Output of a DFT surrogate for possibly hypothetical materials (not simulated directly):

Q: What does ML-r2SCAN+rVV10 with HSE06 band edges give for a tetragonal Pd4Se(100)/rhombohedral Bi2GeTe4(0001) Schottky contact (remark: this method failed a lab check)?
A: The E_c − E_F at the interface is -0.06 eV.

Q: What does ML-r2SCAN+rVV10 with HSE06 band edges give for La(111) in contact with ZrO2(110) (polar orthorhombic hafnia structure)?
A: The E_c − E_F at the interface is 1.06 eV.

Task: estimate the ML-DFT-r2SCAN result for a dilute Cu solute in Ru (P6_3/mmc).
Answer: heat of solution with respect to the pure elemental solute 0.90 eV

Q: What does ML-DFT-r2SCAN give for Zr3Ga2 on Si(111), with segregated Pt?
A: The interface energy is -0.51 J m⁻².

Q: What does ML-DFT-r2SCAN give for largely disordered SrMo on amorphous HfO2 with 7 O/nm² between them (remark: a learned potential made the glass; this method failed a lab check)?
A: The EWF is 3.28 eV.

Q: What does ML-DFT-r2SCAN give for an amorphous SiO2/HfO2 stack with an oxide layer whose cations are 50% gadolinium and 50% yttrium (remark: a learned potential made the glass; this method failed a lab check; the HfO2 is largely crystalline)?
A: The V_th shift is -0.425 V.

Q: What does ML-DFT-r2SCAN give for Ca2BAs (P2_1/c)?
A: The shear modulus of elasticity is 26.9 GPa.

Q: What does ML-DFT-r2SCAN give for a-Si–Al–Y–O–N (18.2 at.% Si, 12 at.% Al, 8.5 at.% Y, 49 at.% O and 12.2 at.% N) (remark: a learned potential made the glass)?
A: The energy of formation per atom is -2.76 eV per atom.

Q: What does ML-r2SCAN+rVV10 with HSE06 band edges give for cubic InSb(100) on an antifluorite Li2O(111) substrate?
A: The valence band offset of the film with respect to the substrate is 2.32 eV.

Q: What does ML-DFT-r2SCAN give for ZrGe2O6 (Pbcn) (temperature: 300)?
A: The average LTC at 300 K excluding isotope scattering, from r2SCAN Boltzmann transport calculations is 9.5 W m-1 K-1.

Q: What does ML-DFT-HSE06 give for V2Nb4ZnSn (P4/mmm)?
A: The estimated band gap E_g is 0.00 eV.

Task: estimate the ML-DFT-r2SCAN result for the (1 0 1) facet of La3NiZn (P2/m).
Answer: electron work function 2.79 eV

Q: What does ML-r2SCAN with hybrid band edges give for the a-Ta0.6Ca0.4O1.9/GaN interface (remark: a learned potential made the glass; this method failed a lab check)?
A: The conduction-edge offset (barrier for electrons) is 1.79 eV.

Task: estimate the ML-r2SCAN+rVV10 with HSE06 band edges result for Co(0001) in contact with PbWO4(101) (scheelite type).
Answer: E_c − E_F at the interface 1.88 eV

Task: estimate the ML-HSE06 + SOC result for an In0.75Al0.1875Ga0.0625As0.625Sb0.375/In0.1875Al0.8125As0.375Sb0.625 heterostructure, (001) orientation, at the in-plane lattice constant of AlAs0.9375Sb0.0625 (remark: this method failed a lab check).
Answer: conduction band offset of the second layer with respect to the first layer 0.34 eV

Task: estimate the ML-DFT-r2SCAN result for the (2-1-12) facet of YGeNbO6 (P312).
Answer: E_surf 1.05 J m⁻²

Task: estimate the ML-DFT-r2SCAN result for a-Si–B–Ge–O (18.8 at.% Si, 9.1 at.% B, 7 at.% Ge and 65.2 at.% O) (remark: a learned potential made the glass).
Answer: static dielectric constant ε_0 4.03

Task: estimate the ML-DFT-r2SCAN result for amorphous Fe54Mg34P12 (remark: a learned potential made the glass).
Answer: mass per unit volume 4.73 g cm⁻³

Task: estimate the ML-r2SCAN with HSE06's shift result for amorphous Ta91Mg9 oxynitride with 20% N (remark: a learned potential made the glass; this method failed a lab check).
Answer: estimated Tauc gap 3.74 eV

Q: What does ML-r2SCAN+rVV10 give for the Ta(110)/ML MoS2 junction?
A: The unrelaxed W_sep is 2.43 J m⁻².

Q: What does ML-HSE06 + SOC give for In0.5Al0.0625Ga0.4375As/GaAs0.75P0.25 on In0.875Al0.125P(001) (remark: this method failed a lab check)?
A: The conduction band offset of the second layer with respect to the first layer is 0.30 eV.

Q: What does ML-r2SCAN and r2SCAN+rVV10 give for MgPNS2 (Pna21)?
A: The static dielectric constant κ is 6.8.

Task: estimate the ML-r2SCAN+rVV10 result for amorphous Hf58Ta25La17 oxide (remark: a learned potential made the glass).
Answer: Young's modulus 120 GPa

Q: What does ML-DFT-r2SCAN give for TiGa3Si2 (Imm2)?
A: The bulk modulus is 100 GPa.